| Compound | Symmetry | Case | Theory | Unrelaxed formation energy [eV] |
|---|---|---|---|---|
| CaMg2Nb | Cmcm | neutral niobium monovacancy (VNb), Nb-rich | ML-DFT-r2SCAN | 1.60 |
| Co6Zn5Ge | Cmmm | neutral cobalt monovacancy (VCo), Co-rich | ML-DFT-r2SCAN | 0.64 |
| RhCo7 | Fm-3m | neutral Rh vacancy, Rh-rich | ML-DFT-r2SCAN | 1.99 |
| ScRh2In | Fm-3m | neutral In vacancy, In-rich | ML-DFT-r2SCAN | 3.35 |